# Surrogate-model predictions for known or invented materials (not simulated directly)

When the (0001) surface of Ti4AlC3 (P63/mmc) is calculated with an ML model of the study of adsorption in HSE06 (starting from r²SCAN+rVV10's structures), the hybrid-DFT (HSE06) adsorption energy for *O is -3.36 eV.
When Nb3Cr5Te12 (I-42m) is calculated with ML-hybrid DFT (HSE06), the predicted band-gap energy is 0.00 eV.
When PdCo2MnO6 (#148) is calculated with ML-r²SCAN+U, the E_f is -1.22 eV per atom.
When Bi on Ba's site in Ba2BiAsO6 (R-3) is calculated with ML-r²SCAN with HSE06 band edges (remark: further charges may be stable), the (0/+) charge transition level above the VBM is 2.12 eV.
When Al3Zr on amorphous Al2O3 with 2 O/nm² between them is calculated with ML-DFT (r2SCAN) (remark: a learned potential made the glass; this method failed a lab check), the effective work function is 3.75 eV.
When Au(001) on NaF(110) (rock salt structure) is calculated with ML-r²SCAN+rVV10 (remark: this method failed a lab check), the work of separation (WoS) is 0.53 J/m^2.
We ran ML-hybrid DFT (HSE06) on silicon lanthanum strontium oxynitride glass (La/(Si+La+Sr) = 0.19, Sr/(Si+La+Sr) = 0.04, N/(N+O) = 0.1) (remark: a learned potential made the glass) and found that its predicted E_gap (incl. tail states) is 4.94 eV.
We ran ML-r²SCAN with HSE06 band edges on interstitial H in LiAuF4 (C2/c) (remark: further charges may be stable) and found that its acceptor ionization energy (-/0) is 3.66 eV.
We ran ML-DFT (r2SCAN) on Al with Se in solid solution (650 K) and found that its segregation free energy at grain boundaries (ΔF_seg) is -0.89 eV.
When Ag0.09Te0.91 glass is calculated with ML-r²SCAN+rVV10 (remark: a learned potential made the glass), the formation energy per atom is 0.11 eV per atom.
We ran ML-r²SCAN, quasi-harmonic to first order on VZr (#221) and found that its mean linear thermal expansion coefficient at room temperature from r2SCAN is 8.3 ppm/°C.
We ran ML-r²SCAN+rVV10 on Al0.43Si0.39Sc0.18O1.7 glass (remark: a learned potential made the glass) and found that its ρ is 2.88 g/cm^3.
When HfMgI3Cl3 (#146) is calculated with ML-r²SCAN+rVV10, the bulk elastic modulus is 14.0 GPa.
When Ba3P2S8 (R-3c) is calculated with ML-r²SCAN+rVV10 (remark: without LO-TO splitting), the highest optical phonon frequency at Γ is 588 cm-1.
We ran ML-r²SCAN+rVV10 on amorphous Hf60Zr29Ti11 oxide (remark: a learned potential made the glass) and found that its formation energy per atom is -3.67 eV per atom.
When Mn5Ir (Amm2) is calculated with ML-DFT (r2SCAN), the unscreened plasma frequency is 3.03 eV.
When TiCuTlSe3 (#15) is calculated with ML-DFT (r2SCAN) (remark: without LO-TO splitting), the highest optical phonon frequency at Γ is 294 cm-1.
When Sr substituting for Ag in In2AgPSe2 (#119) is calculated with ML-r²SCAN+rVV10 with HSE06 band edges (remark: further charges may be stable), the (0/+) charge transition level above the VBM is 0.84 eV.
When InGeF3 (#4) is calculated with ML-hybrid DFT (HSE06), the predicted band-gap energy is 3.09 eV.
When SrCaBN2Cl (P21/m) is calculated with ML-hybrid DFT (HSE06), the predicted band-gap energy is 3.95 eV.
We ran ML-DFT (r2SCAN) on Sn2In4Cd2Co (#2) and found that its bulk elastic modulus is 51.4 GPa.
We ran ML-r²SCAN+rVV10 on a (011) slab of C7H8O2S2 (#14) and found that its E_vac − E_VBM is 5.14 eV.
We ran ML-r²SCAN with HSE06's shift on Ge0.49Si0.21Te0.22S0.08 glass (remark: a learned potential made the glass; this method failed a lab check) and found that its predicted band gap energy by the Tauc method is 0.60 eV.
When amorphous B60Mg25Si11P4 oxide is calculated with ML-r²SCAN+rVV10 (remark: a learned potential made the glass), the tensile modulus is 55 GPa.
When YCu2 on H-terminated diamond(001) is calculated with ML-r²SCAN with HSE06 band edges (remark: this method failed a lab check), the Schottky barrier to the conduction band is 3.42 eV.
When Zr2InN(0001) on top of BAs2(101) (Pnnm) is calculated with ML-r²SCAN+rVV10 (remark: this method failed a lab check), the work of interfacial separation is 3.72 J/m^2.
When Ga substituting for Sn in Sn3Ra2O8 (#12) is calculated with ML-hybrid DFT (HSE06) (remark: further charges may be stable), the acceptor ionization energy (-/0) is 1.15 eV.
When SnTi3Nd4O14 (#166) is calculated with ML-r²SCANh, the static dielectric constant κ is 60.4.
When Be2TiP2O8 (#147) is calculated with ML-r²SCAN+U, the shear modulus is 72 GPa.
When a (010) slab of gallium orthoniobate (GaNbO4) (#8) is calculated with ML-DFT (r2SCAN), the E_vac − E_VBM is 7.16 eV.
When a (01-12) slab of CrGaMn2S4 (#164) is calculated with an ML model of the study of adsorption in HSE06+D4 (starting from r²SCAN's structures), the HSE06-D4 adsorption energy of CO is -0.80 eV.
When MgYLaO4 (#129) is calculated with ML-r²SCAN+U and HSE06, the high-frequency dielectric constant is 3.86.